# Machine-learning estimates

AuIORb4 (#63), I_{i} by ML-HSE (remark: further charges may be stable) => transition level above valence band (+1/0) 0.5 eV
tin(II) orthophosphate (Sn3(PO4)2) (#14), Va_{O} by ML-HSE (remark: further charges may be stable) => transition level above valence band (+1/0) 1.3 eV